Surrogate-model predictions

| Crystal | Method | Remark | Work of separation (WoS) [J/m²] |
|---|---|---|---|
| I4/mmm indium (101) on top of P-4m2 AlInAs₂ (100) [zincblende (110)] | estimated r²SCAN+rVV10 | this method failed a lab check: work of separation | 0.78 |
| Fm-3m aluminum (111) on top of Fm-3m terbium arsenide (100) | estimated r²SCAN+rVV10 | - | 1.16 |
| P63/mmc PtSn(10-10) on I4/mmm Sr2TiO4(001) | estimated r²SCAN+rVV10 | this method failed a lab check: work of separation | 0.81 |
| Pm-3m TbHg (100) on top of Immm Li₂PdO₂ (001) | estimated r²SCAN+rVV10 | this method failed a lab check: work of separation | 2.56 |
| Fm-3m SrF2(110) on Cmc21 HfGeTe4(010) | estimated r²SCAN+rVV10 | - | 0.21 |
| Cmcm BaPd (111) on top of Fd-3m silicon (100) | estimated r²SCAN+rVV10 | this method failed a lab check: work of separation | 2.05 |
| P-6m2 LiPd (0001) on top of Pm-3m scandium fluoride (100) | estimated r²SCAN+rVV10 | this method failed a lab check: work of separation | 1.13 |
| P6₃/mmc beryllium (0001) on top of R-3m strontium nitride iodide (0001) | estimated r²SCAN+rVV10 | this method failed a lab check: work of separation | 0.17 |